ML-r²SCAN+rVV10 predicts that Pnma GeSe(100) on Fm-3m BaTe(100) (remark: this method failed a lab check) has a work of separation of 0.42 J m-2.
ML-r²SCAN+rVV10 predicts that a Ra3HgO4(011) slab in Pmmn has an IP of 3.29 eV.
ML-r²SCAN+rVV10 predicts that amorphous zinc indium silicon oxide (In/(Zn+In+Si) = 0.18, Si/(Zn+In+Si) = 0.06) (remark: a learned potential made the glass) has an energy of formation ΔEf of -1.71 eV atom⁻¹.
ML-HSE06 on a learned potential's paths gives Ba vacancy diffusion in BaTeO4 in I41/a (ion charge: 2, path: the easiest) a migration barrier of 1.44 eV.
ML-hybrid DFT (HSE06) gives YMn4Se8 in Pca21 a predicted band gap Eg of 0.00 eV.
ML-r²SCAN+U predicts that ZnMn3Al8O16 in P-4m2 (at 300 kelvin) has a monoisotopic lattice thermal conductivity of 19.9 W m-1 K-1.
ML-DFT (r2SCAN) predicts that the (11-20) surface of Mn2TiIn in P63/mmc has a work function φ of 4.24 eV.
ML-DFT (r2SCAN) gives AgCuF6 in P312 (at 300 kelvin) a monoisotopic lattice thermal conductivity of 9.4 W m-1 K-1.
ML-DFT (r2SCAN) predicts that SrMgF4 in P21 (remark: without LO-TO splitting) has a highest optical phonon frequency at Γ of 531 cm⁻¹.
ML-DFT (r2SCAN) predicts that NbRhIrGa in I-4m2 has a bulk modulus B0 of 251 GPa.
ML-DFT (r2SCAN) predicts that La2Pt2Al in Pnma has a bulk modulus B0 of 86 GPa.
ML-DFT (r2SCAN) predicts that neutral V_Bi in BiIr2O7 in P21/c (bismuth chemical potential at its upper limit) has a formation energy of 5.33 eV.
ML-r²SCAN+rVV10 with HSE06 band edges gives BaS3(101) covered by AlP(100) a VBO (AlP − BaS3) of 0.17 eV.
an ML model of a dielectric-dependent hybrid with spin–orbit coupling predicts that the interface of Ca0.5Pb0.5GeO3 with NaNbO3, (001) orientation, at the in-plane lattice constant of SrTiO3 (remark: this method failed a lab check) has a VBO (Ca0.5Pb0.5GeO3 − NaNbO3) of 1.13 eV.
ML-r²SCAN with HSE06 band edges gives Nb3Ga on GaN(0001) (remark: this method failed a lab check) an electron injection barrier of 0.68 eV.
ML-DFT (r2SCAN) predicts that Mn and Ge on each other's sites in MnGe2 in I4/mcm (charge: 0) has a site-exchange energy for two neighboring atoms of 2.29 eV.
ML-r²SCAN with HSE06 band edges predicts that PtAl2 on Ge(110) (remark: this method failed a lab check) has an electron injection barrier of 0.65 eV.
ML-HSE06 with spin–orbit coupling gives the interface of In0.5Al0.4375Ga0.0625As with Al0.875Ga0.125Sb, (001) orientation, at the in-plane lattice constant of GaSb (remark: this method failed a lab check) a VBO (In0.5Al0.4375Ga0.0625As − Al0.875Ga0.125Sb) of -0.33 eV.
ML-DFT (r2SCAN) gives Sn2AgIn3 in Fmmm a plasma frequency ωp of 7.66 eV.
an ML model of the study of adsorption in HSE06 (starting from r²SCAN's structures) gives the (111) surface of TiRuIr2 in P4/mmm an OH adsorption energy (HSE06) of -0.79 eV.
ML-r²SCAN+rVV10 with HSE06 band edges predicts that P4/mmm K2PtCl4(111) on Pnnm InS(010) has a VBO (K2PtCl4 − InS) of -0.65 eV.
ML-DFT (r2SCAN) predicts that C4H16Ga2MnN4S4 in C2/c has a bulk modulus B0 of 20.6 GPa.
an ML model of a dielectric-dependent hybrid with spin–orbit coupling predicts that BiAl0.25Y0.75O3/Sr0.5Pb0.5ZrO3 on SrHfO3(001) (remark: this method failed a lab check) has a VBO (BiAl0.25Y0.75O3 − Sr0.5Pb0.5ZrO3) of -0.02 eV.
ML-DFT (r2SCAN) gives Y2Be2ZrO7 in P-421m a high-frequency dielectric constant ε∞ of 3.89.
ML-DFT (r2SCAN) predicts that an amorphous SiO2/HfO2 gate stack with 10.9×10¹⁴ cations/cm² in its 50% Sr–50% Po oxide dipole layer (remark: a learned potential made the glass; this method failed a lab check; the HfO2 is largely crystalline) has a Vt shift of -1.078 V.
ML-r²SCAN+rVV10 with HSE06 band edges gives Fm-3m Pt(111) on I4/mcm RbN3(100) (remark: this method failed a lab check) an electron injection barrier of 3.16 eV.
ML-DFT (r2SCAN) gives an amorphous SiO2–HfO2 dielectric stack incorporating a layer of B–Al–O with cation fractions of 75% B and 25% Al (remark: a learned potential made the glass; this method failed a lab check; the HfO2 is largely crystalline) a Vt shift of -0.107 V.
ML-r²SCAN+rVV10 predicts that LiHg2InTe4 in Immm has a formation energy from the elements of -0.39 eV atom⁻¹.
ML-r²SCAN+rVV10 with HSE06 band edges gives Ca_La in La2MgZnTe5 in Cmc21 (defect formation energy minimized over growth conditions) (remark: further charges may be stable) a formation energy ΔEf with the Fermi level at the center of the bandgap of 0.36 eV.
an ML model of the study of adsorption in HSE06 (starting from r²SCAN's structures) predicts that a CuZr3(001) slab in P4/nmm has a CO adsorption energy (HSE06) of -3.34 eV.
ML-hybrid DFT (HSE06) predicts that SnN2 in P21/c has a predicted band gap Eg of 1.57 eV.
ML-DFT (r2SCAN) gives a SrMg2Ga2(10-10) slab in P63/mmc a surface energy per unit area of 0.79 J m-2.